Calculated results with some random noise added

approximate HSE06 hybrid DFT gives Zn on the Al site next to Zn on the Al site (ZnAl–ZnAl) in α-Al2O3 (R-3c) a transition level above valence band (0/-1) of 0.63 eV.